Neural-network predictions for real and hypothetical materials (not simulated directly).

At the ML-r2SCAN with HSE06 band edges level, N on S's site in AgAlSeS (Cc) (in the growth that favours it most) (remark: further charges may be stable) shows a defect formation enthalpy with the Fermi energy at midgap of 2.02 eV.
At the ML-r2SCAN+rVV10 with HSE06 band edges level, Cu_Cd in ordered Zn0.2Cd0.8S (I-4, #82) (in the growth that favours it most) (remark: further charges may be stable) shows a defect formation enthalpy with the Fermi energy at midgap of 0.51 eV.
According to ML-r2SCAN with HSE06 band edges, Rh_Zn in BaZn2O3 (Immm, #71) (in the growth that favours it most) (remark: further charges may be stable) has a defect formation enthalpy with the Fermi energy at midgap of 0.29 eV.
At the ML-r2SCAN with HSE06 band edges level, Hf_Zr in Pb3ZrHf2O9 (Cm, #8) (in the growth that favours it most) (remark: further charges may be stable) shows a defect formation enthalpy with the Fermi energy at midgap of -0.20 eV.
According to an ML model of the study of a defect (r2SCAN, against HSE06's band edges), H_i in BAs (P63mc, #186) (remark: further charges may be stable) has a ΔEf of the defect at midgap under optimal growth conditions for its formation of 2.79 eV.
At the ML model of the study of a defect (r2SCAN, against HSE06's band edges) level, interstitial B in ZnBeCr4S8 (F-43m) (remark: further charges may be stable) shows a ΔEf of the defect at midgap under optimal growth conditions for its formation of 3.67 eV.
According to ML-r2SCAN with HSE06 band edges, Br_O in C13H8Cu2N2O5 (C2/c, #15) (in the growth that favours it most) (remark: further charges may be stable) has a defect formation enthalpy with the Fermi energy at midgap of 2.12 eV.
According to ML-r2SCAN+rVV10 with HSE06 band edges, V_B in LaBS3 (Pna21, #33) (in the growth that favours it most) (remark: further charges may be stable) has a defect formation enthalpy with the Fermi energy at midgap of 1.04 eV.
According to ML-r2SCAN with HSE06 band edges, V_Li in Li6NbMo2Se8 (P-1, #2) (in the growth that favours it most) (remark: further charges may be stable) has a defect formation enthalpy with the Fermi energy at midgap of 0.16 eV.
According to ML-r2SCAN with HSE06 band edges, O_P in ordered MgSn0.5Ge0.5P2 (I-4, #82) (in the growth that favours it most) (remark: further charges may be stable) has a defect formation enthalpy with the Fermi energy at midgap of 2.57 eV.
According to ML-r2SCAN+rVV10 with HSE06 band edges, Li_Cd in ordered Cd0.75Zn0.25Te (P-43m, #215) (in the growth that favours it most) (remark: further charges may be stable) has a defect formation enthalpy with the Fermi energy at midgap of 0.12 eV.
At the ML-r2SCAN with HSE06 band edges level, F_O in BaSnSi3O9 (P-6c2, #188) (in the growth that favours it most) (remark: further charges may be stable) shows a defect formation enthalpy with the Fermi energy at midgap of 0.73 eV.
At the ML-r2SCAN with HSE06 band edges level, Zr_O in CdZrO3 (Pnma, #62) (in the growth that favours it most) (remark: further charges may be stable) shows a defect formation enthalpy with the Fermi energy at midgap of 2.63 eV.
According to ML-r2SCAN with HSE06 band edges, Sr on Ba's site in BaF2 (Fm-3m) (in the growth that favours it most) (remark: further charges may be stable) has a defect formation enthalpy with the Fermi energy at midgap of -0.06 eV.
According to ML-r2SCAN+rVV10 with HSE06 band edges, Tl_Cd in ordered Mg0.25Hg0.25Cd0.5Se (I-42m, #121) (in the growth that favours it most) (remark: further charges may be stable) has a defect formation enthalpy with the Fermi energy at midgap of 0.06 eV.
According to ML-r2SCAN+rVV10 with HSE06 band edges, F on S's site in GeS2 (Fdd2) (in the growth that favours it most) (remark: further charges may be stable) has a defect formation enthalpy with the Fermi energy at midgap of 1.10 eV.